Surrogate-model predictions

According to estimated r2SCAN+rVV10, R-3m B13C2(01-12) on Pnma BaBr2(001) (remark: this method failed a lab check: work of separation) has an interface separation energy of 0.93 J/m^2. According to estimated r2SCAN+rVV10, I4/mmm NbPd3 (001) with a Pnma Ir2Si (001) overlayer has an interface separation energy of 4.6 J/m^2. According to estimated r2SCAN+rVV10, Fdd2 palladium tetrafluoride (100) with a P4/nmm thorium oxyselenide (001) overlayer has an interface separation energy of 1.52 J/m^2. According to estimated r2SCAN+rVV10, Pn-3m SiC2N4 (110) with a Fd-3m NdPt2 (110) overlayer (remark: this method failed a lab check: work of separation) has an interface separation energy of 1.02 J/m^2. At the estimated r2SCAN+rVV10 level, R-3m AgScO2 (01-12) with a Fm-3m copper (100) overlayer (remark: this method failed a lab check: work of separation) shows an interface separation energy of 1.34 J/m^2. According to estimated r2SCAN+rVV10, P-3m1 Sb2Te(0001) on Pm-3m LaB6(111) has an interface separation energy of 0.6 J/m^2. At the estimated r2SCAN+rVV10 level, Fm-3m PtSn2 (110) with a P63/mmc tantalum disulfide (0001) overlayer shows an interface separation energy of 0.75 J/m^2. At the estimated r2SCAN+rVV10 level, I4/mmm diplatinum silicide (101) with a Fd-3m TiW (111) [bcc (111)] overlayer shows an interface separation energy of 4.54 J/m^2. At the estimated r2SCAN+rVV10 level, Cmcm YSi(001) on P63/mmc Co(10-11) shows an interface separation energy of 2.84 J/m^2. According to estimated r2SCAN+rVV10, the interface between lead (001) and niobium carbide (001) (rock salt structure) (remark: this method has passed no lab check, and failed one on pairs that react) has a work of interfacial separation per unit area of 0.91 J/m^2. At the estimated r2SCAN+rVV10 level, Fm-3m zirconia (110) with a Fd-3m YIr2 (110) overlayer (remark: this method failed a lab check: work of separation) shows an interface separation energy of 2.34 J/m^2. At the estimated r2SCAN+rVV10 level, the interface between rhodium (001) and YLF (112) (scheelite structure) (remark: this method failed a lab check: a work of adhesion's change between two substrates) shows a work of interfacial separation per unit area of 0.62 J/m^2. At the estimated r2SCAN+rVV10 level, I41/amd yttrium phosphate (100) with a Pm-3n trichromium silicide (110) overlayer (remark: this method failed a lab check: work of separation) shows an interface separation energy of 1.75 J/m^2. At the estimated r2SCAN+rVV10 level, Pa-3 palladium diantimonide (100) with a Pm-3m TmIn3 (100) overlayer shows an interface separation energy of 1.74 J/m^2. At the estimated r2SCAN+rVV10 level, I4/mmm TiGa3 (101) with a Fm-3m triiron aluminide (110) overlayer shows an interface separation energy of 3.33 J/m^2. According to estimated r2SCAN+rVV10, Fm-3m zirconium dodecaboride (111) with a P63/mmc erbium (0001) overlayer has an interface separation energy of 4.92 J/m^2.